Machine-learning estimates, not calculations

{"formula": "Pd (001)/LaInO3 (100)", "xc": "ML-r2SCAN+rVV10", "remark": "this method failed a lab check: a work of adhesion's change between two substrates", "work of separation [J/m²]": 1.73}
{"formula": "P6422 TaSi2(10-10) on Fm-3m ZrN(100)", "xc": "ML-r2SCAN+rVV10", "work of separation [J/m²]": 2.7}
{"formula": "hexagonal TiSe (10-10)/wurtz-stannite Cu2CdSiSe4 (110) interface", "xc": "ML-r2SCAN+rVV10", "remark": "this method failed a lab check: work of separation", "work of separation [J/m²]": 0.31}
{"formula": "cubic MgTe2 (100)/tetragonal Zr3GeO8 (001) interface", "xc": "ML-r2SCAN+rVV10", "work of separation [J/m²]": 0.63}
{"formula": "Sn (100)/PbWO4 (101)", "xc": "ML-r2SCAN+rVV10", "remark": "this method failed a lab check: a work of adhesion's change between two substrates", "work of separation [J/m²]": 0.37}
{"formula": "monoclinic SrGa4O7 (100)/orthorhombic GaO2H (100) interface", "xc": "ML-r2SCAN+rVV10", "work of separation [J/m²]": 1.35}
{"formula": "Cmcm NiB(010) on P63/mmc AuSn(10-11)", "xc": "ML-r2SCAN+rVV10", "work of separation [J/m²]": 1.96}
{"formula": "cubic PtSn2 (110)/Ruddlesden-Popper Ba2ZrS4 (001) interface", "xc": "ML-r2SCAN+rVV10", "remark": "this method failed a lab check: work of separation", "work of separation [J/m²]": 0.58}
{"formula": "Pbam Y4C5(010) on Fm-3m ZrN(100)", "xc": "ML-r2SCAN+rVV10", "work of separation [J/m²]": 2.16}
{"formula": "orthorhombic Cu3Sn (001)/tetragonal CuInS2 (103) interface", "xc": "ML-r2SCAN+rVV10", "remark": "this method failed a lab check: work of separation", "work of separation [J/m²]": 1.21}
{"formula": "Mo (110)/OsB2 (110)", "xc": "ML-r2SCAN+rVV10", "remark": "this method has passed no lab check, and failed one on pairs that react", "work of separation [J/m²]": 5.02}
{"formula": "orthorhombic TiGe2 (001)/NaTl-type LiGa (111) interface", "xc": "ML-r2SCAN+rVV10", "work of separation [J/m²]": 1.26}
{"formula": "hexagonal Ti (0001)/hexagonal Be (0001) interface", "xc": "ML-r2SCAN+rVV10", "work of separation [J/m²]": 4.09}
{"formula": "orthorhombic ZrSi (111)/tetragonal WB (001) interface", "xc": "ML-r2SCAN+rVV10", "work of separation [J/m²]": 3.39}
{"formula": "cubic C (110)/monoclinic ScTaO4 (110) interface", "xc": "ML-r2SCAN+rVV10", "work of separation [J/m²]": 1.08}
{"formula": "fcc Ag (111)/chalcopyrite AgInTe2 (110) interface", "xc": "ML-r2SCAN+rVV10", "remark": "this method failed a lab check: work of separation", "work of separation [J/m²]": 0.99}
{"formula": "bcc Cr (100)/cubic YMg (100) interface", "xc": "ML-r2SCAN+rVV10", "work of separation [J/m²]": 2.22}
{"formula": "L21 Co2FeAl (100)/fcc Ag (100) interface", "xc": "ML-r2SCAN+rVV10", "work of separation [J/m²]": 3.39}
{"formula": "Pm-3m ZrRh3(100) on Pnnm PtGe2(110)", "xc": "ML-r2SCAN+rVV10", "work of separation [J/m²]": 3.85}
{"formula": "Fd-3m LiGa(111) on Fd-3m YNi2(111)", "xc": "ML-r2SCAN+rVV10", "work of separation [J/m²]": 2.34}
{"formula": "hexagonal Ti2InN (0001)/hexagonal Pt2B (0001) interface", "xc": "ML-r2SCAN+rVV10", "work of separation [J/m²]": 6.31}
{"formula": "Fd-3m NdPt2(100) on Pm-3m LaCd(100)", "xc": "ML-r2SCAN+rVV10", "work of separation [J/m²]": 3.13}
{"formula": "hexagonal Tc (0001)/cubic LaSn3 (111) interface", "xc": "ML-r2SCAN+rVV10", "work of separation [J/m²]": 2.84}
{"formula": "cubic HfW2 (111)/cubic RbCl (100) interface", "xc": "ML-r2SCAN+rVV10", "remark": "this method failed a lab check: work of separation", "work of separation [J/m²]": 0.68}